Values estimated by a neural network for possibly hypothetical materials (not simulated directly):

1. Hf2ON2 (#139), O interstitial, growth conditions most conducive to defect formation: ML-r²SCAN with HSE06 band edges (remark: further charges may be stable) defect formation energy E^f for a mid-gap Fermi level 3.42 eV